Learned estimates of DFT results for real and hypothetical materials:

According to ML-r2SCAN, Mg2MnNd2S6 (P1) has a first moment of the normalized phonon density of states of 195 cm-1.